Values estimated by a neural network.

[ML-r2SCAN and HSE06] Ni2OBr2 (Fddd, orthorhombic): electronic part of the relative permittivity (εel) = 4.49
[ML-r2SCAN+rVV10] C17H16OS (P-1, triclinic), (132) slab: surface energy = 0.10 J m-2